## CaNbAsO₆ (#4)
ML-DFT-r2SCAN results
strongest infrared line: 482 cm-1

## Mg₂AuInSe₄ (#121)
ML-DFT-r2SCAN results
strongest infrared line: 273 cm-1

## Ba2RuV2S8(SH) (P21/m)
ML-r2SCAN+U and HSE06 results
strongest infrared line: 528 cm-1

## Na₂MnSe₂ (#36)
ML-DFT-r2SCAN results
strongest infrared line: 191 cm-1

## Rb2Te2 (Pbam)
ML-r2SCAN+rVV10 and r2SCAN results
strongest infrared line: 88 cm-1

## CoSnNbO₆ (#162)
ML-r2SCAN+U and HSE06 results
strongest infrared line: 473 cm-1

## BaGa(HO₃)₂ (#148)
ML-r2SCAN+U and HSE06 results
strongest infrared line: 1991 cm-1

## AlTaO₄ (#12)
ML-DFT-r2SCAN results
strongest infrared line: 569 cm-1

## BaNb₂O₆ (#55)
ML-DFT-r2SCAN results
strongest infrared line: 201 cm-1

## Al2IrCl8 (C2/c)
ML-r2SCAN+U+rVV10 and HSE06 results
strongest infrared line: 483 cm-1

## Ba₂PdTe₂ (#71)
ML-r2SCAN+rVV10 and r2SCAN results
strongest infrared line: 109 cm-1

## Li₂InAlSeS₃ (#1)
ML-DFT-r2SCAN results
strongest infrared line: 402 cm-1

## LaCF₆ (#167)
ML-PBEsol+U results
strongest infrared line: 1041 cm-1

## Zn₃P₂S₈ (#118)
ML-DFT-r2SCAN results
strongest infrared line: 535 cm-1

## NaLiSiF₆ (#149)
ML-r2SCAN and HSE06 results
strongest infrared line: 683 cm-1

## Ba₂Ce₃MgB₆O₁₈ (#2)
ML-r2SCAN+U and HSE06 results
strongest infrared line: 1243 cm-1